Approximate values from a learned model (not simulated directly):

Be21Zn14Sn5Te16Se24 in P-42m by ML-GGA-PBEsol → shear modulus G 30.5 GPa
KMg3TlRhO8 in P21/c by ML-r2SCAN+U → shear modulus G 39.7 GPa
Sr3Dy4O9 in R32 by ML-r2SCAN meta-GGA → shear modulus G 51 GPa
K2SnF6 in Fm-3m by ML-r2SCAN meta-GGA → shear modulus G 10.8 GPa
ZrNbS4 in C2/m by ML-r2SCAN+rVV10 → shear modulus G 28.3 GPa
Ta3Be2GaC in F-43m by ML-r2SCAN meta-GGA → shear modulus G 140 GPa
ZrF4·3H2O in P-1 by ML-r2SCAN+rVV10 → shear modulus G 15.4 GPa
ThTiTe in I4/mmm by ML-r2SCAN meta-GGA → shear modulus G 39.2 GPa
Sc6SnAs2Se3 in C2/m by ML-r2SCAN meta-GGA → shear modulus G 52 GPa
Hf6Bi2P in P-62m by ML-r2SCAN meta-GGA → shear modulus G 51 GPa
CsAlGeO4 in Pna21 by ML-r2SCAN meta-GGA → shear modulus G 27.3 GPa
CsFe in P-1 by ML-r2SCAN+rVV10 → shear modulus G 5.2 GPa
BaY4GaTeC3 in I-42m by ML-r2SCAN meta-GGA → shear modulus G 42.3 GPa
Sc3Ni2Au3 in P-62m by ML-r2SCAN meta-GGA → shear modulus G 43.6 GPa
YTaZrPbB3N in P-6m2 by ML-r2SCAN meta-GGA → shear modulus G 103 GPa
MgZrN2 in Pbcm by ML-r2SCAN meta-GGA → shear modulus G 101 GPa
KNaSb2O6 in P-1 by ML-r2SCAN meta-GGA → shear modulus G 30.2 GPa
ReGa2 in Fddd by ML-r2SCAN+rVV10 → shear modulus G 84 GPa
CaMn3B10N16 in C2/m by ML-r2SCAN meta-GGA → shear modulus G 70 GPa
Ti9CdInMoO19 in Imma by ML-r2SCAN+U → shear modulus G 63 GPa
K2LiZrTlSb4 in Ibam by ML-r2SCAN+rVV10 → shear modulus G 11.8 GPa
In6Se13 in C2/m by ML-r2SCAN meta-GGA → shear modulus G 10.9 GPa
VMnCo4In2 in R-3m by ML-r2SCAN meta-GGA → shear modulus G 82 GPa
Sr2Bi3Sb3O14 in P-1 by ML-r2SCAN meta-GGA → shear modulus G 55 GPa
Pd5CuAu3In in C2/m by ML-r2SCAN meta-GGA → shear modulus G 41.9 GPa
CeGeZn in P-62m by ML-r2SCAN meta-GGA → shear modulus G 49 GPa
YIn2Bi in Pmmm by ML-r2SCAN meta-GGA → shear modulus G 17.8 GPa
Al3NiTe3Pt in C2/c by ML-r2SCAN meta-GGA → shear modulus G 24.4 GPa
Ca2Nb4W5O12F24 in P-31c by ML-r2SCAN meta-GGA → shear modulus G 23.6 GPa
CuTi2O5 in Cmcm by ML-r2SCAN+U → shear modulus G 57 GPa
MnV2NiB9W3 in I4/mmm by ML-r2SCAN meta-GGA → shear modulus G 207 GPa
CsAg3Mg4F12 in Cmcm by ML-r2SCAN meta-GGA → shear modulus G 33.9 GPa